Predictions of a model fitted to DFT (not first-principles results).

crystal, symmetry, functional, remark, predicted E_g [eV]
C3H6N4O, P21/c, ML-hybrid DFT (HSE06), -, 5.7
ScAcN2, Pmn21, ML-hybrid DFT (HSE06), -, 1.4
HgGa₂F₆, #227, ML-hybrid DFT (HSE06), -, 4.3
TiGa₆Al₇Sb₆As₇S, #146, ML-hybrid DFT (HSE06), -, 1.1
VAl₇Sb₈F₄₈, #225, ML-hybrid DFT (HSE06), -, 3.3
MgPr₇Ta₈O₃₂, #5, ML-hybrid DFT (HSE06), 4f levels left out, 0.0
NaNb₂PS₁₀, #15, ML-hybrid DFT (HSE06), -, 2.5
Ca₃Ru₂O₇, #65, ML-hybrid DFT (HSE06), -, 0.0
AlNbO₄, #60, ML-hybrid DFT (HSE06), -, 4.3
Y4Hg6Te8S, P4/nmm, ML-hybrid DFT (HSE06), -, 0.2
P₂₆H₁₈I₂N₂Pd, #2, ML-hybrid DFT (HSE06), -, 2.3
Co2Ti3O8, C2/m, ML-hybrid DFT (HSE06), -, 3.2
ZnP₂N₄, #227, ML-hybrid DFT (HSE06), -, 4.8
CsRbLiAlAs₂, #12, ML-HSE06+D3, -, 1.8
BaAl2Te4, P1, ML-hybrid DFT (HSE06), -, 2.5
CsKSn2O3, R-3m, ML-hybrid DFT (HSE06), -, 1.6
Ca₄MgCr₂Se₈, #14, ML-hybrid DFT (HSE06), -, 1.5
Na₆LuN₃, #166, ML-hybrid DFT (HSE06), -, 0.8
AgSbTeO₂F₆, #14, ML-hybrid DFT (HSE06), -, 4.2
C₄F₈Cl₃NSn, #194, ML-hybrid DFT (HSE06), -, 5.1
La3BiNTe, P21/m, ML-hybrid DFT (HSE06), -, 0.0
C₁₁H₁₇Br₂GeN₄OS, #2, ML-hybrid DFT (HSE06), -, 3.2
TlCuRuF9, P422, ML-hybrid DFT (HSE06), -, 2.4
ordered Cd₀.₅Zn₀.₅F₂, #88, ML-hybrid DFT (HSE06), -, 5.7
Tl₄GaSbAs₄, #82, ML-hybrid DFT (HSE06), -, 0.1
Li₂InAsO₂N₂, #31, ML-hybrid DFT (HSE06), -, 3.2
Cs2In2Ag9PdF22, Fm-3m, ML-hybrid DFT (HSE06), -, 0.0
Zn₅In₅Ni₂Au₃, #164, ML-hybrid DFT (HSE06), -, 0.0
Tm3FeO6, Ia-3, ML-hybrid DFT (HSE06), 4f levels left out, 3.6
mullite-type Al₈O₅(BO₄)(BO₃)₃, -, ML-hybrid DFT (HSE06), -, 6.7
Na3BeH6, Fm-3m, ML-hybrid DFT (HSE06), -, 0.6
Li2SiOS2, Cmc21, an ML model of an optimally tuned hybrid with spin-orbit coupling, -, 6.1